Surrogate-model predictions

Crystal & Theory & Remark & Work of separation [J/m²] \\
\hline
Pm$\bar{3}$m Ti$_{3}$AlC (100) with an I4/mcm Hf$_{2}$Si (001) overlayer & estimated r2SCAN+rVV10 & - & 4.33 \\
P2$_{1}$2$_{1}$2$_{1}$ BeO$_{2}$H$_{2}$ (001) with a P6$_{3}$/mmc Be (10$\bar{1}$0) overlayer & estimated r2SCAN+rVV10 & this method failed a lab check: work of separation & 0.79 \\
P63/mmc K3Sb(0001) on P63mc InN(0001)A & estimated r2SCAN+rVV10 & - & 1.04 \\
Pm$\bar{3}$m ErMg (110) with a Pm$\bar{3}$m FeCo (110) overlayer & estimated r2SCAN+rVV10 & - & 3.3 \\
Y (0001) on a ZrO$_{2}$ (101) (tetragonal zirconia structure) substrate & estimated r2SCAN+rVV10 & this method failed a lab check: a work of adhesion's change between two substrates & 2.07 \\
Pbam PbZrO$_{3}$ (001) with an I$\bar{4}$ ZnAl$_{2}$Te$_{4}$ (100) overlayer & estimated r2SCAN+rVV10 & - & 0.33 \\
Pm$\bar{3}$m ScAl$_{3}$ (111) with a P6$_{3}$/mmc Ru (10$\bar{1}$1) overlayer & estimated r2SCAN+rVV10 & - & 4.76 \\
Fd-3m YIr2(110) on Pnma GdGaO3(001) & estimated r2SCAN+rVV10 & this method failed a lab check: work of separation & 2.19 \\